Estimated by a model fitted to DFT

surrogate r²SCAN+rVV10 predicts that Dy2O2Te(103)/Ca2PI(0001) has a separation work of 0.24 J/m².
surrogate r²SCAN+rVV10 predicts that VP(10-10)/ZnAl2Te4(100) (remark: this method failed a lab check: work of separation) has a separation work of 0.69 J/m².
surrogate r²SCAN+rVV10 predicts that P-4m2 InGaSb2(100) [zincblende (110)] on Fd-3m C(111) has a separation work of 2.72 J/m².
surrogate r²SCAN+rVV10 predicts that LaRu2(110)/Ga2Se3(010) (remark: this method failed a lab check: work of separation) has a separation work of 2.25 J/m².